Surrogate-model predictions

| Compound | Theory | Remark | Work of separation [J/m²] |
|---|---|---|---|
| Pt2Si(100)/BaAg5(0001) | surrogate r²SCAN+rVV10 | - | 2.4 |
| YCu5(10-10)/HoS(100) | surrogate r²SCAN+rVV10 | - | 1.8 |
| Gd2BiO2(001)/ZrMo2(110) | surrogate r²SCAN+rVV10 | - | 3 |
| P63/mmc Hf(0001) on P-421c Pd4S(100) | surrogate r²SCAN+rVV10 | - | 4.9 |
| P63/mmc AuSn(0001) on Fm-3m K2Se(110) | surrogate r²SCAN+rVV10 | this method failed a lab check: work of separation | 0.8 |
| Fm-3m ThGe(100) on F-43m TiNiSn(100) | surrogate r²SCAN+rVV10 | this method failed a lab check: work of separation | 2.8 |
| P63/mmc Mg(0001) on P-3m1 La2O2S(0001) | surrogate r²SCAN+rVV10 | this method failed a lab check: work of separation | 0.7 |
| ErMg(110)/Rb2TeCl6(100) | surrogate r²SCAN+rVV10 | this method failed a lab check: work of separation | 1.1 |